# Values estimated by a neural network

ML-r2SCAN meta-GGA run on Mg2InAuBa in No. 44 finished: unscreened Drude plasma energy = 4.68 eV
ML-r2SCAN meta-GGA run on Ga12Ta5Zr5Mg2 in No. 191 finished: largest intraband plasma frequency = 3.10 eV
ML-r2SCAN+U run on Co2Nb2TeO7 in No. 19 finished: maximum on-site magnetic moment = 2.56 Bohr magnetons
ML-r2SCAN+rVV10 run on BaNd2Ir2Si2 in P4/mmm (remark: 4f moments left out) finished: energy of the lowest non-ferromagnetic order relative to the ferromagnetic state = 2 meV per magnetic atom
ML-r2SCAN meta-GGA run on Au7Sn24InMg32 in No. 156 finished: imaginary part of the dielectric function at 633 nm = 24.7
ML-r2SCAN with HSE06 band edges run on BaTcP2O8 in No. 12, K_Ba (remark: further charges may be stable) finished: charge-state transition level (-/0) under the CBM = 3.02 eV
ML-r2SCAN meta-GGA run on NiMn2TaS6 in No. 12 finished: largest gap in the vibrational density of states (VDOS) = 9 cm^-1
ML-r2SCAN meta-GGA run on Hf2Y2As3 in No. 12 finished: θ_Debye = 317 K
ML-r2SCAN+rVV10 run on HGaSe2 in No. 121, evaluated at temperature T = 300 K finished: median free path of the heat carriers = 39 nm
ML-r2SCAN meta-GGA run on Pd3P2 in No. 15 finished: 12 component of the elastic stiffness tensor in Voigt notation = 122 GPa
ML-r2SCAN meta-GGA run on GaPtRuSr2 in No. 44 finished: figure of merit ρ_0λ = 20.7 ×10⁻¹⁶ Ω m²
ML-r2SCAN meta-GGA run on Sr2HgO3 in Cmc21 finished: predicted V(dE_g/dV) = -1.06 eV
ML-r2SCAN+rVV10 run on Ba10H18Cu3N4O16P4 in No. 2 finished: J_s = 0.023 T
ML-optB86b-vdW run on LaY7Si8Sn4 in No. 127 finished: DOS(E_F) = 0.431 per eV per atom
ML-r2SCAN meta-GGA run on AgPd6Ge in No. 123 finished: bulk modulus = 168 GPa
ML-r2SCAN shifted to the HSE06 gap run on Ba2TiGe2S8 in P4bm finished: long-wavelength Δn = 0.085